Estimated by a model fitted to DFT

ML-estimated r²SCAN gives diffusion of interstitial tungsten in monoclinic zirconium dioxide (charge state +3) a migration barrier of 2.62 eV.
estimated r²SCAN predicts that Te migration by the vacancy mechanism in AlN in P63mc (wurtzite, on N's site, paired with a vacancy of N, charge +2) has a migration barrier of 4.63 eV.
estimated HSE06 predicts that diffusion of interstitial manganese in InP (indium(III) phosphide) (charge state +1) has a migration barrier of 0.69 eV.
estimated r²SCAN predicts that diffusion of the As_O-V_O complex in bixbyite yttria (charge state +1) has a migration barrier of 2.11 eV.
ML-predicted HSE06 gives diffusion of interstitial nitrogen in polar orthorhombic hafnia (charge state +5) a migration barrier of 1.14 eV.
ML-estimated r²SCAN gives diffusion of interstitial arsenic in Si (silicon) (charge state +3) a migration barrier of 1.38 eV.
ML-predicted r²SCAN gives diffusion of interstitial chlorine in hexagonal lanthana (charge state +1) a migration barrier of 1.21 eV.
ML-predicted r²SCAN gives Si migration by the interstitial mechanism in CdTe in F-43m (zinc-blende, charge +2) a migration barrier of 0.69 eV.
surrogate HSE06 predicts that Ni migration by the interstitial mechanism in ZnO in P63mc (wurtzite, charge +3) has a migration barrier of 0.9 eV.
estimated HSE06 gives diffusion of the Se_O-V_O complex in rutile titania (charge state +2) a migration barrier of 2.09 eV.
ML-estimated r²SCAN predicts that diffusion of the Ga_Al-V_Al complex in Al (aluminum) has a migration barrier of 0.85 eV.
ML-r²SCAN predicts that diffusion of the Br_O-V_O complex in β-gallium(III) oxide (charge state +3) has a migration barrier of 2.11 eV.
ML-predicted r²SCAN predicts that diffusion of the P_As-V_As complex in AlAs (aluminum arsenide) (charge state +3) has a migration barrier of 2.11 eV.
surrogate HSE06 gives diffusion of interstitial chromium in 4H-silicon carbide (charge state +3) a migration barrier of 3.21 eV.
ML-predicted HSE06 gives diffusion of the C_O-V_O complex in wurtzite beryllia (charge state +2) a migration barrier of 2.78 eV.
estimated r²SCAN gives Mn migration by the interstitial mechanism in Al2O3 in R-3c (corundum, charge +4) a migration barrier of 3.62 eV.
ML-estimated r²SCAN predicts that Zr migration by the interstitial mechanism in LiTaO3 in R3c (rhombohedral, charge +4) has a migration barrier of 3.5 eV.
estimated r²SCAN gives diffusion of interstitial carbon in ZnTe (zinc telluride) (charge state 0) a migration barrier of 0.62 eV.
ML-estimated r²SCAN gives diffusion of the Ta_Zn-V_Zn complex in ZnSe (zinc(II) selenide) (charge state -1) a migration barrier of 1.65 eV.
estimated HSE06 predicts that Mn migration by the interstitial mechanism in GeO2 in P3121 (α-quartz, charge +1) has a migration barrier of 0.45 eV.
ML-predicted r²SCAN gives diffusion of interstitial copper in α-quartz silicon dioxide (charge state 0) a migration barrier of 0.13 eV.
ML-estimated HSE06 gives diffusion of interstitial ruthenium in cuprite copper(I) oxide (charge state +2) a migration barrier of 1.15 eV.
ML-predicted HSE06 gives Ga migration by the interstitial mechanism in In2O3 in Ia-3 (bixbyite, charge +1) a migration barrier of 0.94 eV.
surrogate r²SCAN predicts that Ge migration by the vacancy mechanism in BAs in F-43m (zinc-blende, on B's site, paired with a vacancy of B, charge +2) has a migration barrier of 4.19 eV.
surrogate r²SCAN predicts that diffusion of interstitial molybdenum in bulk 2H-tungsten diselenide (charge state 0) has a migration barrier of 1.51 eV.
ML-HSE06 gives diffusion of interstitial palladium in orthorhombic yttrium trifluoride (charge state 0) a migration barrier of 0.78 eV.
ML-predicted HSE06 predicts that Ni migration by the interstitial mechanism in HfSiO4 in I41/amd (zircon-type, charge +1) has a migration barrier of 0.45 eV.
ML-HSE06 predicts that diffusion of interstitial tin in garnet Y₃Al₅O₁₂ (charge state +4) has a migration barrier of 1.67 eV.
ML-r²SCAN gives diffusion of interstitial iron in β-silicon nitride (charge state +3) a migration barrier of 0.34 eV.
ML-predicted r²SCAN predicts that Mo migration by the interstitial mechanism in ZnS in F-43m (zinc-blende, charge +3) has a migration barrier of 1.36 eV.
ML-predicted HSE06 predicts that diffusion of interstitial silver in diamond-cubic carbon (charge state 0) has a migration barrier of 2.04 eV.
surrogate r²SCAN gives vanadium migration by the vacancy mechanism in TiN in Fm-3m (rock-salt, on N's site, paired with a vacancy of N) a migration barrier of 4.1 eV.